ML estimates for real and hypothetical materials (not simulated directly)

Calculations on monoclinic WTi<sub>3</sub>C (C2/m) with ML-DFT (r2SCAN) yield a compression modulus of 175 GPa.
With ML-DFT (r2SCAN), we obtain for Li2NbSbO6 (R3) a compression modulus of 129 GPa.
Calculations on Y10Si6Sb4Ir3Pt2 (Pm) with ML-DFT (r2SCAN) yield a compression modulus of 100 GPa.
With ML-r²SCAN+rVV10, we obtain for trigonal In<sub>3</sub>Tl<sub>3</sub>Y<sub>14</sub>Rb<sub>2</sub>Te<sub>43</sub> (P3m1) a compression modulus of 26.2 GPa.